Cs₂NaAlO₄ (P2₁/m) by ML-r2SCAN+rVV10 -> isotopically pure average lattice thermal conductivity at 300 K (r2SCAN, BTE) 1.51 W m-1 K-1